Properties predicted by machine learning for real and hypothetical materials (not simulated directly)

We ran ML-r²SCAN+U+rVV10 on monoclinic VCl2·2H2O (C2/m) and found that its shear modulus is 11 GPa.
When orthorhombic Sr3Cu2Ag3Sb6Pd (Pmm2) is calculated with ML-r²SCAN+rVV10, the shear modulus is 22 GPa.
We ran ML-DFT (r2SCAN) on orthorhombic Nb3VIr8 (Immm) and found that its shear modulus is 165 GPa.
When orthorhombic ZrCu5Pd (Fdd2) is calculated with ML-DFT (r2SCAN), the shear modulus is 55 GPa.